Estimated by a model fitted to DFT

Crystal	Space group	System	Functional	Migration barrier [eV]
tetragonal titania	P42/mnm	oxygen-vacancy-assisted migration of oxygen-site tellurium, rutile, charge state +2	ML-predicted HSE	2.22
tetragonal zirconium dioxide	P42/nmc	interstitial nickel (Ni_i) diffusion, tetragonal, charge state 0	estimated HSE	1.31
cubic boron arsenide	F-43m	interstitial silver (Ag_i) diffusion, zinc-blende, charge state 0	surrogate r²SCAN	1.07
CaF2	Fm-3m	Sb migration by the interstitial mechanism, fluorite-type, charge -1	estimated r²SCAN	0.7